BaCsH$_{3}$ (#62) by ML-hybrid DFT (HSE06) -> estimated band gap 3.6 eV
CsCeCu2F8 (I422) by ML-hybrid DFT (HSE06) -> estimated band gap 1.2 eV
SrTl$_{3}$F$_{6}$ (#166) by ML-hybrid DFT (HSE06) -> estimated band gap 3.5 eV
SmPS4 (I41/acd) by ML-G0W0 with spin-orbit coupling (remark: 4f levels left out) -> estimated band gap 3.9 eV
ScYSe$_{2}$ (#166) by ML-hybrid DFT (HSE06) -> estimated band gap 0.0 eV
LaCuRbS$_{3}$ (#31) by ML-DD-r2SCANH with spin-orbit coupling -> estimated band gap 1.4 eV
RuK$_{3}$H$_{7}$ (#42) by ML-hybrid DFT (HSE06) -> estimated band gap 4.1 eV
In16WTe8Se31 (Cm) by ML-HSEsol -> estimated band gap 0.9 eV